Estimates, from a fitted model

# ML-estimated bandgap [electron volts]; ML-estimated high-frequency dielectric constant; ML-estimated bulk modulus B [GPa]; ML-estimated characteristic Debye temperature [kelvin]
FeGe$_{4}$P$_{4}$ is 0.94 17 92 466
Be$_{6}$Ti$_{3}$Mg$_{3}$Ge$_{3}$As$_{14}$ is 0.85 12 71 355
Bi$_{2}$Be$_{2}$Eu is 0.38 13 45.4 213
C4SCl4N2 is 3.79 3.1 9.3 185
Nd$_{0.75}$EuY$_{0.25}$CuS$_{3}$ is 1.73 6.9 60 276
Ag$_{3}$KS$_{2}$ is 1.29 6.2 40.9 190
Pt$_{0.3}$Pd$_{0.7}$S is 0.90 14 121 254
RbSm2InTe4Se is 1.35 7.1 27.2 159
neodymium iron rhodium oxide (NdFe0.53Rh0.47O3) is 1.40 5.9 172 414
Cu$_{3}$Nd$_{2}$I$_{6}$O$_{21}$ is 2.57 3.9 48.2 274
Li$_{0.47}$Cu$_{1.53}$ZnSnS$_{4}$ is 1.63 6.6 63 307
MoFeLa$_{2}$O$_{6}$ is 0.33 5.8 144 397
Na7ZnAs3 is 1.14 6.5 27.2 274
Ta$_{3}$Sr$_{2}$KO$_{10}$ is 3.79 3.9 105 398
Ba$_{2}$As$_{1.6}$Bi$_{0.4}$S$_{5}$ is 1.78 6.1 31.4 217
Cs$_{2}$AgBiBr$_{0.4}$I$_{5.6}$ is 1.88 5.7 18.8 118
KNa$_{2}$As is 1.02 6.7 24.0 274
CsTb0.6Sm0.4ZnSe3 is 2.39 5.2 27.8 181
InTaCO6 is 4.18 3.7 119 398
Er(BiSe2)3 is 0.49 16 45.3 181
Tb3Si2O8I is 5.13 3.6 117 387
La4Fe(AsSe5)2 is 0.88 9 55 222
KP2Br0.75N2.25O13 (Ima2) is 3.56 2.6 20.3 287
Sc$_{0.12}$In$_{1.88}$O$_{3}$ is 3.63 4.1 177 427